Machine-learning estimates, not calculations

Ag₃Sn(001) (Pmmn)/V₃Si(100) (Pm-3n) junction; ML-predicted r2SCAN+rVV10; work of separation (WoS): 2.7 J m-2
Pt₃Si(110) (C2/m)/SrCu₂O₂(100) (I4₁/amd) junction; ML-predicted r2SCAN+rVV10 (remark: this method failed a lab check: work of separation); work of separation (WoS): 1.9 J m-2
rock salt-type HfN(001) covered by Ba(110); ML-predicted r2SCAN+rVV10 (remark: this method has passed no lab check, and failed one on pairs that react); interfacial cleavage energy: 1 J m-2
ZrAl₃(001) (I4/mmm)/LaCu₂(10-11) (P6/mmm) junction; ML-predicted r2SCAN+rVV10; work of separation (WoS): 2.6 J m-2
NbAs(001) (I4₁md)/KSnAs(10-10) (P6₃mc) junction; ML-predicted r2SCAN+rVV10 (remark: this method failed a lab check: work of separation); work of separation (WoS): 2 J m-2
zircon-type YPO₄(100) covered by V(110); ML-predicted r2SCAN+rVV10 (remark: this method failed a lab check: a work of adhesion's change between two substrates); interfacial cleavage energy: 1.3 J m-2
Fm-3m Al(111) on Fd-3m Co3O4(111); ML-predicted r2SCAN+rVV10 (remark: this method failed a lab check: work of separation); work of separation (WoS): 3.8 J m-2
Sn(110) (I4₁/amd)/ScF₃(110) (Pm-3m) junction; ML-predicted r2SCAN+rVV10 (remark: this method failed a lab check: work of separation); work of separation (WoS): 0.3 J m-2
Im-3m Li(100) on Pm-3m PrHg(100); ML-predicted r2SCAN+rVV10; work of separation (WoS): 1.5 J m-2
Pd₃S(110) (Cmcm)/Zr₃GeO₈(101) (I-42m) junction; ML-predicted r2SCAN+rVV10 (remark: this method failed a lab check: work of separation); work of separation (WoS): 1.3 J m-2
Ta₃N₅(110) (Cmcm)/GdTaO₄(001) (P2/c) junction; ML-predicted r2SCAN+rVV10; work of separation (WoS): 1.4 J m-2
P42/mnm RuO2(100) on I4/mcm SrS2(112); ML-predicted r2SCAN+rVV10 (remark: this method failed a lab check: work of separation); work of separation (WoS): 1.1 J m-2